Estimated by a model fitted to DFT

diamond-cubic Ge, Zn on Ge's site next to Zn on Ge's site by surrogate HSE06 -> binding energy (Fermi level at mid-gap) -1.01 eV
monoclinic HfO2 (P21/c), Sr substituting for Hf with the As_O substitutional defect as its nearest neighbour by ML-HSE06 -> binding energy (positive if they attract) (Fermi level at the host's own trapped hole's level) 0.89 eV